All values below are estimates from a machine-learned model of what the named method would give, not calculations or measurements. Some random noise has been added.

Density functional theory with surrogate HSE06 puts the pairwise binding energy for Ge containing Ni at an interstitial site and Ba on a host lattice site as nearest neighbours (remark: all defects neutral) at 1.6 eV.
Property: interfacial segregation energy (energy at the preferred interface site, taking the semiconductor interior as zero); system: an interstitial Ru atom at the Si(111) face beneath a layer of Ru (remark: an idealized interface); surrogate r2SCAN value: -2.1 eV.
With the surrogate r2SCAN functional, the interfacial segregation energy (energy at the preferred interface site, taking the semiconductor interior as zero) for Bi on a host lattice site at the interface that Si(110) forms with TaIr3 (relaxed from COD 1538001) (remark: an idealized interface) works out to -1.3 eV.
With surrogate r2SCAN+rVV10, the work of adhesion (energy per area to part the interface into relaxed surfaces, leaving the impurity where the energy is lower) for Ru(0001) on PdCoO2(01-12) (delafossite structure) with O at an areal density of 11.6 nm^-2 between them (remark: this method has passed no lab check, and failed one on pairs that react) is about 0.8 J/m².
Based on surrogate r2SCAN, the interface segregation energy for an interface between ScRh and SiGe(110) containing substitutional Sn on the Si site (remark: an idealized interface) is estimated at about -0.5 eV.
If you need the total complex binding energy (summed formation energies of the neutral constituents minus that of the neutral cluster) for a vacant site bordered by one Be and three Sb in substitutional positions in Si, surrogate HSE06 gives 6.5 eV.
